These calculated values have been blurred a little, so none is exact

approximate HSE06 predicts that the N_i defect and S on the C sublattice on neighbouring sites in 4H-SiC has a ε(+1/-1) above the valence band maximum of 3.01 eV. approximate HSE06 predicts that a nearest-neighbor pair of a W_Hf substitution and a Ca_Hf substitution in monoclinic HfO2 (remark: the host may rearrange around Ca_Hf–W_Hf(+3); the host may rearrange around Ca_Hf–W_Hf(+2)) has a ε(+3/+2) − E_V of 0.51 eV. approximate HSE06 predicts that a Cd_Al substitution in wurtzite AlN has a +1/0 level relative to the VBM of -0.15 eV. approximate HSE06 predicts that C on Al's site next to Si on Al's site in alpha-Al2O3 (R-3c) has a (+2/+1) level measured from the valence band maximum of 3.81 eV.